Values estimated by a neural network for materials that may not exist (not simulated directly).

[ML-DFT-HSE06] Ba2Mg3As2O2 in I4/mmm, (210) surface, from the bulk band edges: ionization energy = 3.81 eV
[ML-DFT-r2SCAN] Ba2Sr4Zn3Ga15 in Cmcm, #63: estimated energy band gap = 0.00 eV
[ML-DFT-r2SCAN] ZnSnF4(10-2) in P1, #1: ionization energy = 6.58 eV
[ML-r²SCAN+rVV10] SmPtGeBr7 in Pmm2, #25: effective mass of holes = 1.52 m₀
[ML-r²SCAN+rVV10] Cs2NbOCl5(107) in I4mm, #107: ionization energy = 6.83 eV
[ML-DFT-r2SCAN] Zr6AuIn in P4/mmm, #123: bulk modulus B = 108 GPa
[ML-r²SCAN+rVV10] AgMg (110) bonded to Ni2Si (210) (remark: this method failed a lab check): interface separation energy = 2.58 J m-2
[ML-DFT-r2SCAN] Ag5S4 in I4/m, #87: intraband plasma frequency = 3.09 eV
[ML-DFT-r2SCAN] Zr2TcCa(211) in Fm-3m, #225: specific surface energy = 1.05 J m-2
[ML-DFT-r2SCAN] NaCu2SiSe2F3(11-2) in P2, #3: specific surface energy = 0.28 J m-2
[ML-DFT-r2SCAN] W in Pm-3n, dilute Nb solute: heat of solution with respect to the pure elemental solute = 0.05 eV
[ML-DFT-r2SCAN] Ti5VC5 in C2/m, #12: bulk modulus B = 232 GPa
[ML-DFT-HSE06] Ge2TeSe in R3m, #160, fluorine incorporated on the selenium sublattice (remark: further charges may be stable): acceptor ionization energy (-1/0) = 0.06 eV
[ML-r²SCAN+rVV10 with HSE06 band edges] NiAl(110) on YOF(0001) (rhombohedral oxyfluoride structure): n-type SBH = 2.77 eV
[ML-HSE06 + SOC] Zn0.8125Cd0.1875S0.625Se0.375/Al0.125Ga0.875As0.9375Sb0.0625 on GaAs(001) (remark: this method failed a lab check): conduction band step from Zn0.8125Cd0.1875S0.625Se0.375 to Al0.125Ga0.875As0.9375Sb0.0625 = 0.10 eV
[ML-r²SCAN+rVV10] LaHfTaO6 in Pna21, #33, neutral missing oxygen atom, O-rich growth conditions: formation energy = 6.83 eV
[ML-r²SCAN+D4] Sc3Be2(100) in P4/mmm, #123: workfunction = 3.33 eV
[ML-r²SCAN+rVV10 with HSE06 band edges] HoTl (110) contact on NiSi3P4 (100) (remark: this method failed a lab check; 4f levels left out): n-type SBH = 0.45 eV
[ML-RPBE] Hf7P4(11-3) in C2/m, #12: N adsorption energy (RPBE) = -2.95 eV
[an ML model of the study of a defect (r²SCAN, against HSE06's band edges)] YCu2ScTe2Se2 in P3m1, #156, hydrogen interstitial defect (remark: further charges may be stable): defect formation energy at mid-gap under the most favorable growth conditions = 1.30 eV
[ML-r²SCAN+U] TiLa2O4(111) in Fd-3m, #227, from the bulk band edges: ionization energy = 2.87 eV
[ML-DFT-r2SCAN] Sr6Y3Sc7O21 in R3, (10-11) surface: specific surface energy = 1.30 J m-2
[ML-r²SCAN+U and HSE06] NiF2 (nickelous fluoride) in P42/mnm, #136: electronic dielectric constant = 2.43
[ML-DFT-r2SCAN] amorphous SiO2/HfO2 with an oxide layer of 75% Sr and 25% P (remark: a learned potential made the glass; this method failed a lab check; the HfO2 is largely crystalline): shift in threshold voltage = -0.944 V